The numbers that follow are not calculations or measurements: all are machine-learned estimates of what the specified method would give. Some random noise has been added.

If ML-predicted HSE06 hybrid DFT is used for interstitial Al next to interstitial F in 4H-SiC (P63mc), the resulting E_bind for neutral pair from neutral constituents (energy released on pairing) is about 2.8 eV.
With exchange and correlation described by ML-predicted HSE06 hybrid DFT, the neutral-interstitial binding energy for a dopant-vacancy complex of composition Al2V in diamond-cubic Ge (Fd-3m) after capturing an extra copper atom between lattice sites is about 2.9 eV.
The short answer is that the ML-predicted HSE06 hybrid DFT pair binding energy for neutral defects (> 0 is attractive) for a complex of silver on a lattice site and tungsten on a lattice site (Ag_Si–W_Si) in elemental silicon-I is about 0.94 eV.
The interfacial segregation energy obtained with ML-predicted r2SCAN meta-GGA for a single gallium atom replacing Si in the interfacial region of Sc5Si3/SiGe(100) (remark: an idealized interface) is about -1.0 eV.
For a single boron interstitial at the interface of Si(111) with an overlayer of CoSi2 (remark: an idealized interface), we find the ML-predicted r2SCAN meta-GGA segregation energy per dopant atom to be -3.1 eV.
Going by ML-predicted HSE06 hybrid DFT, the binding energy of the complex for neutral pair from neutral constituents (energy cost of separating the pair) for the Pt_i–Va_O complex in IGZO (No. 10, ordered alloy) should be 2.5 eV.
System: the interface between Be(0001) and MgF2(101) containing magnesium at an areal density of 11.8 nm^-2 (remark: not checked against measurements); functional: ML-predicted r2SCAN meta-GGA; work of adhesion (energy per area to part the interface into relaxed surfaces, leaving the impurity where the energy is lower): about 0.5 J/m².
For the binding energy (positive if bound) for neutral defects for the Cd_Al–O_i center in zinc-blende aluminum arsenide (F-43m, No. 216), the ML-predicted HSE06 hybrid DFT value is 0.39 eV.
In the case of interstitial molybdenum at an interface site in the C49-TiSi2 (C49)/SiGe(100) stack (remark: an idealized interface), the segregation energy (best interface site versus semiconductor bulk, negative values favour pile-up) from ML-predicted r2SCAN meta-GGA is -2.6 eV.
For La on Sn's site next to Na on Sn's site in alpha-SnO (P4/nmm), the binding energy (positive if they attract) (between neutral defects) expected from ML-predicted HSE06 hybrid DFT is about 0.4 eV.
Estimated dopant segregation energy (best interface site relative to the semiconductor interior, negative if the interface is preferred) for the NbS/Si(100) heterointerface hosting copper at an interstitial site (remark: an idealized interface) (ML-predicted r2SCAN meta-GGA): about -1.13 eV.
The complex binding energy (positive means attraction) for neutral pair from neutral constituents for the Nb_{Si}–Sc_{Ge} complex in zinc-blende Si0.5Ge0.5 (an ordered alloy), according to ML-predicted HSE06 hybrid DFT, is 3.2 eV.
The ML-predicted HSE06 hybrid DFT binding energy (positive if they attract) (between neutral defects) for the (Mg_Si–Pt_i) defect complex in zinc blende Si0.5Ge0.5 (F-43m, #216, ordered mixed crystal) is about 1.9 eV.
